Neural-network predictions:

VSb3Te8 in R-3m, No. 166 by ML-r²SCAN+rVV10 -> universal anisotropy 2.63
TiTa3C4 in Cmmm by ML-r2SCAN -> imaginary part of the dielectric constant at a wavelength of 633 nm 7.5